compound	symmetry	theory	least unscreened plasma energy over polarisations [eV]
Zr3NbMo4N8	Pm	ML-r2SCAN meta-GGA	2.23